Surrogate-model predictions

Formula & Method & Remark & Result \\
\hline
P-6m2 TaN(10-10) on P42/mmc PtS(110) & surrogate r2SCAN+rVV10 & this method failed a lab check: work of separation & interface separation energy 1.25 J/m² \\
Cmcm CrB(111) on Pm-3m BaSnO3(100) & surrogate r2SCAN+rVV10 & this method failed a lab check: work of separation & interface separation energy 1.69 J/m² \\
Pm-3n Nb3Au(110) on Fm-3m YH2(110) & surrogate r2SCAN+rVV10 & - & interface separation energy 2.5 J/m² \\
hexagonal Sc$_5$Si$_3$(10$\bar{1}$0) on tetragonal MnPd(110) & surrogate r2SCAN+rVV10 & - & interface separation energy 3.09 J/m² \\
tetragonal SrS$_2$(112) on orthorhombic BaMgF$_4$(010) & surrogate r2SCAN+rVV10 & - & interface separation energy 0.9 J/m² \\
cubic TiC(100) on cubic Nb$_3$Al$_2$C(110) & surrogate r2SCAN+rVV10 & - & interface separation energy 3.2 J/m² \\
tetragonal FePt(001) on cubic Cu$_3$Au(111) & surrogate r2SCAN+rVV10 & - & interface separation energy 3.4 J/m² \\
tetragonal VNi$_3$(101) on marcasite-type OsSb$_2$(010) & surrogate r2SCAN+rVV10 & this method failed a lab check: work of separation & interface separation energy 3.15 J/m² \\
hexagonal Tm(10$\bar{1}$1) on orthorhombic TaNi$_3$(010) & surrogate r2SCAN+rVV10 & - & interface separation energy 4.33 J/m² \\
L12 TmIn$_3$(100) on cubic PtAl(100) & surrogate r2SCAN+rVV10 & - & interface separation energy 2.37 J/m² \\
R-3m MoB2(10-11) on P-3m1 TiS2(0001) & surrogate r2SCAN+rVV10 & this method failed a lab check: work of separation & interface separation energy 2.03 J/m² \\
orthorhombic CuSe$_2$(001) on hexagonal Hf(10$\bar{1}$0) & surrogate r2SCAN+rVV10 & - & interface separation energy 3.91 J/m² \\
cubic Ir(100) on tetragonal Cu$_2$CdSnS$_4$(001) & surrogate r2SCAN+rVV10 & this method failed a lab check: work of separation & interface separation energy 2.51 J/m² \\
cubic PdCu$_3$(100) on tetragonal Ba$_2$Nb$_5$O$_9$(001) & surrogate r2SCAN+rVV10 & - & interface separation energy 1.49 J/m² \\
tetragonal Ti$_2$N(110) on cubic Rb$_2$TeCl$_6$(111) & surrogate r2SCAN+rVV10 & this method failed a lab check: work of separation & interface separation energy 2.16 J/m² \\
TaN-terminated ε-TaN-type TaN(0001) covered by In(101) & surrogate r2SCAN+rVV10 & this method has passed no lab check, and failed one on pairs that react & work of interfacial separation per unit area 1.25 J/m² \\
stannite-type Ag$_2$ZnSnS$_4$(103) on half-Heusler HoNiSb(110) & surrogate r2SCAN+rVV10 & - & interface separation energy 1.61 J/m² \\
L12 VRh$_3$(100) on B1 MgO(100) & surrogate r2SCAN+rVV10 & this method failed a lab check: work of separation & interface separation energy 1.14 J/m² \\
hexagonal WC(10$\bar{1}$0) on cubic LaZn(110) & surrogate r2SCAN+rVV10 & - & interface separation energy 3.36 J/m² \\
cubic YZn(111) on Cu3Au-type HfIr$_3$(111) & surrogate r2SCAN+rVV10 & - & interface separation energy 3.79 J/m² \\
high-temperature BaSiO$_3$(001) on orthorhombic PtF$_4$(010) & surrogate r2SCAN+rVV10 & - & interface separation energy 0.67 J/m² \\
Nb(110) on TiO2-ended SrTiO3(001) (cubic perovskite structure) & surrogate r2SCAN+rVV10 & this method failed a lab check: a work of adhesion's change between two substrates & work of interfacial separation per unit area 2.76 J/m² \\
hexagonal Y$_5$Ge$_3$(10$\bar{1}$0) on α-W(110) & surrogate r2SCAN+rVV10 & - & interface separation energy 3.58 J/m² \\
NaTaO$_3$(010) covered by Ca(001) & surrogate r2SCAN+rVV10 & this method failed a lab check: a work of adhesion's change between two substrates & work of interfacial separation per unit area 1.05 J/m² \\